Mo, V in dilute solid solution; ML-r²SCAN; solution energy referenced to the solute's elemental chemical potential -0.51 eV
face-centered tetragonal In, Cu in dilute solid solution; ML-r²SCAN; solution energy referenced to the solute's elemental chemical potential 0.77 eV